In place of calculations or measurements, all entries below give a machine-learned model's estimate of what the named method would yield. Some random noise has been added.

This section concerns Ru(0001) on RuO2(101) with 2.1 atoms of S per square nanometre trapped beneath the film (remark: not checked against measurements), whose relaxed interfacial work of separation in ML-estimated r2SCAN is 1.54 J m⁻².
Modelling the Ru_i defect added to the Se4V cluster in diamond cubic Si (#227) (remark: all defects neutral) with ML-estimated HSE06, one finds that the stepwise interstitial binding energy is 0.60 eV.
Q: What is the ML-estimated r2SCAN relaxed adhesion energy (work per area to split the interface, minimized over which surface keeps the impurity) for Cd(0001) deposited over P impurities at 8.1e14 cm⁻² on ZrC(001) (remark: not checked against measurements)? A: 0.0 J m⁻².
Within the ML-estimated HSE06 approximation, the binding energy (positive if they attract) (between neutral defects) for a pair made of interstitial Co and a Ca-for-Ge substitution in zinc-blende SiGe (ordered alloy) takes the value 2.3 eV.
Evaluating the work of separation (relaxed, with the impurity staying on whichever surface gives the lower energy) for Ir(111) deposited over O at a dose of 6.8e14 cm^-2 on Ru-terminated RuSi(111) (remark: not checked against measurements) with ML-estimated r2SCAN gives 1.60 J m⁻².
Turning to a defect pair of barium on a lattice site and the fluorine interstitial in diamond-cubic germanium, the ML-estimated HSE06 E_bind for neutral defects (positive if bound) amounts to about 1.9 eV.
Result for S_Ge-Ga_Ge in diamond-cubic germanium, ML-estimated HSE06 level, binding energy (positive if they attract) (between neutral defects): 1.79 eV.
For an As–Zn defect pair (As_Ge–Znᵢ) in zinc-blende Si₀.₅Ge₀.₅ (an ordered alloy), the association energy for neutral defects (energy released on pairing) at the ML-estimated HSE06 level of theory is about 0.4 eV.
System: NbN(001) coated with Re(0001), with 11.3 atoms of H per square nanometre at the boundary (remark: not checked against measurements); functional: ML-estimated r2SCAN; interfacial work of separation (both surfaces relaxed, impurity retained by the one that binds it more strongly): 1.0 J m⁻².
[ML-estimated HSE06] The binding energy (separated minus paired, all defects neutral) for Se occupying one S site as a nearest neighbour of the Na adatom in ML WS2 is 0.7 eV.
Applied to Al-site Mn neighboring La-site Hf (MnAl–HfLa) in rhombohedral perovskite lanthanum aluminium oxide, ML-estimated HSE06 gives the binding energy Eb (neutral pair from neutral constituents, isolated defects minus complex) as 0.3 eV.
For the Mo(110)/ε-TaN-type TaN(11-20) interface with 14.0 Cl atoms per square nanometre (remark: this method has passed no lab check, and failed one on pairs that react), ML-estimated r²SCAN+rVV10 gives the interfacial work of separation as about 1.5 J m⁻².
For the Rh(111)/Ti-terminated Ti3SiC2(0001) interface with N at 1.8 atoms per nm² (remark: this method has passed no lab check, and failed one on pairs that react), ML-estimated r²SCAN+rVV10 gives the relaxed separation work as 5.3 J m⁻².
Going by ML-estimated HSE06, the pairing energy (neutral defects, energy released on pairing) for the Co-Bi pair (Co_i–Bi_C) in 4H-carborundum should be 0.1 eV.
For the pairing energy (isolated neutral defects minus neutral pair, positive if bound) for an adsorbed N atom in the first coordination shell of the Si_Se substitutional defect in ML WSe2, the ML-estimated HSE06 value is about 3.06 eV.
For an interface between TiO2 and Si(100) containing substitutional Bi on the Si site (remark: an idealized interface; a learned potential made the glass), the ML-estimated r2SCAN segregation energy (minimum dopant energy over interface sites minus its energy within the semiconductor) is about -0.86 eV.
The ML-estimated HSE06 binding energy (positive means attraction) for neutral pair from neutral constituents for As on Ge's site next to Ba on Ge's site in zinc-blende SiGe (F-43m, an ordered alloy) is 1.43 eV.
